Learned estimates of DFT results (not calculations).

At the ML-r2SCAN level, LaPt2Rh2 (No. 139) shows an ε2^inter(3 eV) of 14.8.
According to ML-r2SCAN+rVV10, the LaScO3 (100)/In (101) interface (remark: this method failed a lab check) has a min(W_sep, 2γ_metal) of 0.78 J/m².
At the ML-r2SCAN level, Al4AuCa2Rh (No. 38) shows an ε2^inter(5 eV) of 5.15.
According to ML-r2SCAN+rVV10, AgBrClF2Rb (No. 12) has an energy spacing of the two uppermost valence bands of 0.185 eV.